Predictions of a model fitted to DFT for materials that may not exist (not calculations).

We ran ML-r²SCAN on Ru2ZnAu in P2_1/m and found that its average acoustic velocity is 2.5 km s⁻¹.
When Ir4Sn8Ga12Sc9Mg3 in I4/mmm is calculated with ML-r²SCAN, the average acoustic velocity is 3.0 km s⁻¹.